Compound; Space group; System; Method; Ionization potential (IP) [eV]
(100) ReO3-type HfCaF6 surface; -; from the bulk band edges; ML-r²SCAN+rVV10; 10.36
(001) monoclinic WScO4F surface; #12; from the bulk band edges; ML-DFT-r2SCAN; 9.56
Cu2SiN3; Cc; (010) surface, from the bulk band edges; ML-DFT-HSE06; 6.05
K3LiMo2O8; P-3m1; (10-11) surface, from the bulk band edges; ML-DFT-r2SCAN; 6.11
(100) orthorhombic Na5NI2 surface; #71; from the bulk band edges; ML-DFT-r2SCAN; 3.43
GdTa3O9; Pnma; (001) surface, from the bulk band edges; ML-DFT-r2SCAN; 6.61
(001) tetragonal Ga2SrBa2O6 surface; #139; from the bulk band edges; ML-DFT-r2SCAN; 3.51
(001) tetragonal Al2V3Si2NiB4O19 surface; #129; from the bulk band edges; ML-DFT-HSE06; 6.84